compound  symmetry  case  functional  remark  result
film of K2Pt(110) (Fm-3m) on Cu2CdSiS4(010) (Pmn21)  -  -  ML-r2SCAN+rVV10 with HSE06 band edges  -  valence offset (film less substrate) 0.57 eV
film of CaMoO4(001) (I41/a) on SrTe(100) (Fm-3m)  -  -  ML-r2SCAN+rVV10 with HSE06 band edges  -  valence offset (film less substrate) -3.87 eV
CuCd2GaSe4  Immm  (011) face  ML-r2SCAN+rVV10  -  surface energy 0.40 J/m2
melt-quenched amorphous SiAlCaON (25.2 at.% Si, 10.6 at.% Al, 4.9 at.% Ca, 35.6 at.% O and 23.7 at.% N)  -  -  ML-r2SCAN with HSE06's shift  a learned potential made the glass; this method failed a lab check  predicted Tauc gap 5.29 eV
amorphous Al2O3 with a crystalline HfTaN2 metal gate, with 4.5 interfacial O atoms per nm²  -  -  ML-r2SCAN meta-GGA  a learned potential made the glass; this method failed a lab check  effective work function 4.50 eV
amorphous HfSiO4 with a largely disordered LuZr metal gate  -  -  ML-r2SCAN meta-GGA  a learned potential made the glass; this method failed a lab check  effective work function 3.68 eV
melt-quenched amorphous tungsten aluminum lanthanum phosphorus oxide (Al/(W+Al+La+P) = 0.14, La/(W+Al+La+P) = 0.1, P/(W+Al+La+P) = 0.09)  -  -  ML-r2SCAN+rVV10  a learned potential made the glass  formation energy -2.48 eV/atom
Sr8AgBi5  I-4  Sn_Bi center, under the most favorable growth conditions for the defect  ML-r2SCAN+rVV10 with HSE06 band edges  further charges may be stable  formation energy with Fermi level in mid gap 0.38 eV